{"compound": "Pd(001) on LaInO3(001) (orthorhombic perovskite structure)", "method": "ML-r2SCAN+rVV10", "remark": "this method failed a lab check", "work of interfacial separation per unit area [J/m^2]": 1.73}